Neural-network predictions for real and hypothetical materials

We ran ML-r²SCAN on a (021) slab of Fe5CoB3 in Fmm2, No. 42 and found that its vacuum work function is 4.48 eV.
When a (112) slab of LaRh2B2N in I4/mmm, No. 139 is calculated with ML-r²SCAN, the vacuum work function is 3.75 eV.